Estimates for ideal, clean interfaces

* R-3 BiI3 (01-12) deposited on F-43m GaP (110): ML-estimated r2SCAN+rVV10 ideal work of separation (W_sep) 0.33 J/m2